## non-crystalline Ti0.69Y0.31O1.43N0.27
ML-r2SCAN with HSE06's shift results
remark: a learned potential made the glass; this method failed a lab check
estimated optical band gap (Tauc): 3.59 eV

## amorphous Ge64Ga14Sb6Te16
ML-r2SCAN with HSE06's shift results
remark: a learned potential made the glass; this method failed a lab check
estimated optical band gap (Tauc): 0.45 eV